Estimates from a network trained on simulations (not first-principles results)

We ran ML-r²SCAN on thallium selenate in P2$_1$2$_1$2$_1$ and found that its formation enthalpy is -0.91 eV per atom.
We ran ML-r²SCAN+U on AlPb(BO$_3$)$_2$ in Pnn2 and found that its formation enthalpy is -2.45 eV per atom.
We ran ML-r²SCAN on TiCu$_4$As$_2$ in P4$_2$/mnm and found that its formation enthalpy is -0.21 eV per atom.
When MnTaS$_4$ in P2/m is calculated with ML-r²SCAN+rVV10, the formation enthalpy is -0.98 eV per atom.
We ran ML-r²SCAN on Cu$_3$Al$_4$Si$_4$ in Ibam and found that its formation enthalpy is 0.02 eV per atom.
When NiZr$_2$N$_3$ in P2$_1$/m is calculated with ML-r²SCAN, the formation enthalpy is -1.28 eV per atom.
When Ti$_6$Sn$_2$C in Fm-3m is calculated with ML-GGA-PBEsol, the formation enthalpy is -0.50 eV per atom.
We ran ML-r²SCAN on PtCu$_6$Ge$_5$ in Immm and found that its formation enthalpy is 0.05 eV per atom.
We ran ML-r²SCAN on CrFe$_3$Ir$_4$ in I4/mmm and found that its formation enthalpy is -0.20 eV per atom.
We ran ML-r²SCAN on Mn$_2$CrAl in P4/mmm and found that its formation enthalpy is -0.16 eV per atom.
When AgRh$_2$MgO$_2$(SeO$_4$)$_2$ in P-1 is calculated with ML-r²SCAN, the formation enthalpy is -1.06 eV per atom.
We ran ML-r²SCAN on CaLa$_4$Pd$_4$ in P-1 and found that its formation enthalpy is -0.71 eV per atom.